Estimates for ideal, clean interfaces

PtGeSe(010) (Pca2₁)/CsF(110) (Fm3̄m) was studied in ML-predicted r2SCAN+rVV10, where its work of separation equals 0.3 J/m².